Estimated by a model fitted to DFT

crystal  space group  system  method  result
cubic In2O3  -  Zn on In's site next to interstitial N  surrogate HSE06  complex binding energy, Zn_In(-1) + N_i(+1) → Zn_In–N_i(0) 1.13 eV
monoclinic HfO2  -  Re_Hf-O_i pair  ML-estimated HSE06  binding energy for Re_Hf(-2) + O_i(-2) → Re_Hf–O_i(-4) -0.58 eV
hafnon, HfSiO4  -  In at a site normally held by Si as a nearest neighbour of an interstitial Cl atom  ML-estimated HSE06  binding energy of the pair in charge state +1 1.18 eV
α-Al2O3  R-3c  P_O-Co_i pair  surrogate HSE06  binding energy for P_O(-1) + Co_i(+1) → P_O–Co_i(0) 1.21 eV
3C-SiC  -  complex of I substituting for C and interstitial C  ML-HSE06  binding energy (positive if they attract) (between neutral defects) 3.02 eV
α-quartz SiO2  -  selenium in place of one oxygen atom beside an aluminum atom occupying a silicon site  ML-HSE06  binding energy with the Fermi level at mid-gap 0.15 eV
monoclinic ZrO2  -  nearest-neighbour configuration of one Ge atom in place of a host Zr atom and one Re atom in place of a host Zr atom  estimated HSE06  association energy for Ge_Zr(-2) + Re_Zr(-2) → Ge_Zr–Re_Zr(-4) -0.5 eV
germanium  -  Au on Ge's site next to interstitial O  estimated HSE06  binding energy (positive if they attract) (Au_Ge(-1) + O_i(0) → Au_Ge–O_i(-1)) 0.44 eV
cubic diamond (C)  -  Mn in place of one C atom paired with Sn replacing a C atom  surrogate HSE06  binding energy with the Fermi level at the conduction band's bottom 0.81 eV
β-Ga2O3  C2/m  Cu_Ga-Li_i complex  ML-estimated HSE06  binding energy of the complex formed via Cu_Ga(-1) + Li_i(+1) → Cu_Ga–Li_i(0) 0.89 eV
zincite (ZnO)  -  complex of gallium in place of one oxygen atom and substitutional nitrogen on the oxygen sublattice  ML-HSE06  binding energy of the pair in charge state -2 -0.13 eV
diamond cubic Si  -  Pt on the Si sublattice as a nearest neighbour of interstitial Cu  ML-estimated HSE06  binding energy in the neutral charge state 1.04 eV
wurtzite GaN  -  Ga atom at an interstitial site beside a Na_Ga substitution  ML-estimated HSE06  binding energy of the complex formed via Na_Ga(-2) + Ga_i(+3) → Na_Ga–Ga_i(+1) 4.83 eV
Hf0.5Zr0.5O2 in hafnia's polar orthorhombic form, with Hf and Zr in alternate (001) planes  -  nearest-neighbour configuration of Mg at a site normally held by Zr and a vacancy on the Zr sublattice  estimated HSE06  binding energy of the pair in charge state 0 1.57 eV
orthorhombic Si2N2O  -  extra Na atom between lattice sites immediately neighbouring the O_N substitutional defect  surrogate HSE06  binding energy of the pair in charge state 0 1.93 eV
cubic Sc2O3  Ia-3  first-neighbour pair formed by the F_O substitutional defect and the Sr-on-Sc substitution  ML-predicted HSE06  complex binding energy for total charge 0 0.6 eV
w-AlN  -  B on Al's site next to Nb on Al's site  ML-HSE06  binding energy (positive if they attract) (between neutral defects) 0.41 eV
zinc-blende GaP  F-43m  substitutional silicon on the gallium sublattice beside selenium replacing a phosphorus atom  surrogate HSE06  energy released by the reaction Se_P(+1) + Si_Ga(+1) + 2 e⁻ → Se_P–Si_Ga(0) -0.17 eV
hexagonal La2O3  P-3m1  nearest-neighbour configuration of a single N interstitial and Hf occupying one La site  estimated HSE06  equilibrium binding energy at the conduction band's bottom 0.62 eV
bulk 2H-WS2  -  substitutional Ga on the W site and La occupying one W site side by side  ML-HSE06  Fermi-level-dependent binding energy at mid-gap 0.43 eV
2H-MoS2  P63/mmc  Zn at a site normally held by Mo and the N_S substitutional defect on neighbouring sites  estimated HSE06  binding energy in the neutral charge state 0.32 eV
zinc-blende InP  F-43m  Na_In-Na_In complex  ML-estimated HSE06  binding energy (positive if they attract) (between neutral defects) 0.86 eV
beta-Si3N4  P63/m  1NN complex of the Sr_Si substitutional defect with Be at an interstitial site  ML-predicted HSE06  binding energy associated with Sr_Si(-1) + Be_i(+2) → Sr_Si–Be_i(+1) 2.7 eV
rhombohedral LaAlO3  R-3c  complex of F in place of one O atom and Sb substituting for La  ML-estimated HSE06  neutral complex dissociation energy 0.97 eV